A fitted model's guesses for real and hypothetical materials.

tetragonal NpVF6 (I41/a, tetragonal)
functional: ML-r2SCAN+U+rVV10
hole mass (along c): 13.6 m_e

rhombohedral AsPF10 (R-3c, rhombohedral)
functional: ML-r2SCAN+rVV10
hole mass (along c): 16.4 m_e

monoclinic Rb6Sr2Pa3Te12At4Au6 (P21, monoclinic)
functional: ML-r2SCAN+rVV10
hole mass (along c): 17.7 m_e

tetragonal Fr2RbNiF6 (I4/mmm, tetragonal)
functional: ML-r2SCAN+U
hole mass (along c): 4.7 m_e

trigonal RaCd2P2 (P-3m1, trigonal)
functional: ML-r2SCAN+rVV10
hole mass (along c): 1.11 m_e

RbNaSe3 (Cmc21)
functional: ML-r2SCAN+rVV10
hole mass (along c): 1.72 m_e

orthorhombic Sr7NbIn7O20 (Ima2, orthorhombic)
functional: ML-r²SCAN
hole mass (along c): 1.02 m_e

Rb2Se (R-3m)
functional: ML-r2SCAN+rVV10
hole mass (along c): 4.9 m_e

hexagonal Sr2MgH6 (P63/m, hexagonal)
functional: ML-r²SCAN
hole mass (along c): 0.67 m_e

orthorhombic Fr3K4Na4B6Br29 (Pca21, orthorhombic)
functional: ML-r2SCAN+rVV10
hole mass (along c): 8.2 m_e

orthorhombic Cs2MnTiS4 (Fddd, orthorhombic)
functional: ML-r2SCAN+rVV10
hole mass (along c): 26.1 m_e

orthorhombic Sr(NH3)(BH4)2 (Pnma, orthorhombic)
functional: ML-r²SCAN
hole mass (along c): 4.1 m_e

hexagonal Mg2WMoN4 (P-6m2, hexagonal)
functional: ML-r²SCAN
hole mass (along c): 1.12 m_e

tetragonal MgPo (magnesium polonide) (P42/mnm, tetragonal)
functional: ML-r2SCAN+rVV10
hole mass (along c): 0.93 m_e

K2NaAsCl6 (R3)
functional: ML-r2SCAN+rVV10
hole mass (along c): 4.8 m_e

trigonal Na2HfF6 (sodium hexafluorohafnate) (P-31m, trigonal)
functional: ML-r²SCAN
hole mass (along c): 6.1 m_e

tetragonal C2H2MgO4 (P43212, tetragonal)
functional: ML-r2SCAN+rVV10
hole mass (along c): 9.3 m_e

triclinic Rb9LaGe3TeAuSe10 (P-1, triclinic)
functional: ML-r2SCAN+rVV10
hole mass (along c): 6.3 m_e

orthorhombic SrBaMgAs2 (Cmc21, orthorhombic)
functional: ML-r2SCAN+rVV10
hole mass (along c): 0.71 m_e

tetragonal BiCuSbO6 (P42nm, tetragonal)
functional: ML-r2SCAN+U
hole mass (along c): 8.1 m_e

rhombohedral ordered Na0.8K0.2At (R-3m, rhombohedral)
functional: ML-r2SCAN+rVV10
hole mass (along c): 2.31 m_e

monoclinic KNb2Cl7 (P2/c, monoclinic)
functional: ML-r2SCAN+U+rVV10
hole mass (along c): 4.7 m_e

triclinic RaCeN2 (P1, triclinic)
functional: ML-r²SCAN
hole mass (along c): 2.44 m_e

tetragonal Al2Ga22Se9O27 (P42/mcm, tetragonal)
functional: ML-r²SCAN
hole mass (along c): 6.5 m_e